ML estimates for materials that may not exist (not calculations).

ML-HSE06 gives HfGaNi5Sn in I4/mmm a predicted band gap of 0.00 eV. ML-r²SCAN predicts that V11Co2CuRh10 in Pmm2 has a bulk modulus K of 228 GPa. ML-r²SCAN gives the GdB6–N-terminated diamond (001) interface an interfacial energy γ of 2.08 J/m^2. ML-r2SCAN+rVV10 predicts that Al4GeSb2Se in I-42m, #121 has an isotopically pure average lattice thermal conductivity at 300 K (r2SCAN, BTE) of 24.6 W/(m·K).